Machine-learning estimates, not calculations

Compound; Case; Method; Remark; Transition level above valence band (+2/+1) [eV]
low quartz (silicon(IV) oxide); Cu at an interstitial site next to a N dopant on an O site (Cu_i–N_O); estimated HSE06; shallow levels aren't counted; 0.73